Surrogate-model predictions

1. θ-Al2O3, As_O substitutional defect as a nearest neighbour of Ti on the Al sublattice: estimated HSE06 (remark: shallow levels aren't counted) position of the +3/+2 level above the VBM 0.63 eV
2. 4H-SiC, Pt on the Si site paired with S on the C site: surrogate HSE06 (remark: shallow levels aren't counted) +2/+1 ionization level above the VBM 0.44 eV
3. Y2O3 (Ia-3), Si in interstitial configuration carrying total charge -2, bixbyite: surrogate r2SCAN rate-limiting migration barrier 1.5 eV
4. HfZrO4 (Pc), zirconium atom occupying a hafnium site beside phosphorus replacing a hafnium atom, an ordered alloy: ML-estimated HSE06 (remark: shallow levels aren't counted) distance of the -1/-3 level below the conduction band 0.65 eV